# Neural-network predictions for materials that may not exist (not calculations)

Within ML-r2SCAN with HSE06 band edges, the interface between Nb3Ga and GaAs(110) (remark: this method failed a lab check) is found to have an electron Schottky barrier of 0.51 eV.

melt-quenched amorphous Ti–Hf–Al–O (16.8 at.% Ti, 11.7 at.% Hf, 5.8 at.% Al and 65.7 at.% O) was studied in ML-r2SCAN+rVV10 (remark: a learned potential made the glass), where its per-atom formation energy equals -3.44 eV per atom.

Within ML-r2SCAN meta-GGA, Y2Se3O10 [C2/c] is found to have a mean linear CTE at room temperature of 9.6 ppm/°C.

Within ML-r2SCAN+rVV10, melt-quenched amorphous Ta–Lu–Al–O (14.7 at.% Ta, 14 at.% Lu, 5.5 at.% Al and 65.9 at.% O) (remark: a learned potential made the glass) is found to have an E-modulus of 110 GPa.

Within ML-r2SCAN meta-GGA, a neutral Ge vacancy in YMg2GeN [P4/mmm] (Ge-rich) is found to have a ΔEf of 2.79 eV.

Substitutional Ni on the Sn site (NiSn) in SnBeCs3P9 [P-1] was studied in ML-r2SCAN+rVV10 with HSE06 band edges (remark: further charges may be stable), where its (1+/0) donor level above the valence band equals 0.26 eV.

A dilute Sn dopant in In [I4/mmm] was studied in ML-r2SCAN meta-GGA, where its heat of solution ΔH_sol from the pure element equals 0.41 eV.

the (01-13) W2Sc3Zr17C13 surface [P3m1] was studied in ML-DFT (PBEsol), where its surface formation energy equals 1.94 J/m2.

Within ML-r2SCAN meta-GGA, a dilute Si dopant in Al [P63/mmc] is found to have a heat of solution ΔH_sol from the pure element of 0.67 eV.

Within ML-HSE06 on a learned potential's paths, O vacancy hopping in Gd2O3 [R-3m] (ion charge: -2, path: the easiest) is found to have a barrier height for migration of 0.39 eV.

Within ML-r2SCANh, Zr6Na2O13 [C2/m] is found to have a low-frequency dielectric constant of 18.8.

Sn2Te3 [R3] was studied in ML-HSE06 hybrid DFT, where its estimated electronic band gap equals 0.56 eV.